Machine-learning estimates, not calculations

| compound | theory | remark | ideal work of separation [J m⁻²] |
|---|---|---|---|
| rhodium(001) on a niobium carbide (001) substrate | surrogate r2SCAN+rVV10 | this method has passed no lab check, and failed one on pairs that react | 3.87 |
| hexagonal lanthanum(0001) on top of scandium disilicate (110) | surrogate r2SCAN+rVV10 | this method failed a lab check: work of separation | 1.21 |
| Fd-3m LiGa(111) on Fm-3m NdTe(100) | surrogate r2SCAN+rVV10 | - | 0.82 |
| copper gallium telluride (110) on top of Ba₂OTe(001) | surrogate r2SCAN+rVV10 | - | 0.34 |
| Ti₅Te₄(100) on top of lanthanum monosulfide (100) | surrogate r2SCAN+rVV10 | - | 0.51 |
| R-3m As(0001) on Pnma SrH2(001) | surrogate r2SCAN+rVV10 | this method failed a lab check: work of separation | 0.53 |
| platinum silicide (011) on top of iridium(100) | surrogate r2SCAN+rVV10 | - | 4.39 |
| titanium trialuminide (101) on top of SmSI(0001) | surrogate r2SCAN+rVV10 | this method failed a lab check: work of separation | 0.5 |
| Fm-3m HfC(100) on Fm-3m Co(100) | surrogate r2SCAN+rVV10 | - | 3.01 |
| silicon(111) on top of rubidium hexachloroplatinate (111) | surrogate r2SCAN+rVV10 | - | 1.15 |
| lanthanum(111) on a nickel disilicide (111) substrate | surrogate r2SCAN+rVV10 | this method has passed no lab check, and failed one on pairs that react | 2.79 |
| Mo₃Ge(100) on top of osmium monosilicide (100) | surrogate r2SCAN+rVV10 | this method failed a lab check: work of separation | 5.24 |
| CuAu(101) on a hafnium germanate (112) substrate | surrogate r2SCAN+rVV10 | this method failed a lab check: a work of adhesion's change between two substrates | 1.16 |
| C2/c BiVO4(010) on Fdd2 Sr3As4(110) | surrogate r2SCAN+rVV10 | - | 0.91 |
| Pnma Sb2Se3(100) on P4/nmm LaCuOSe(102) | surrogate r2SCAN+rVV10 | - | 0.52 |
| R3m MoS2(0001) on R-3c LaAlO3(01-12) | surrogate r2SCAN+rVV10 | - | 0.45 |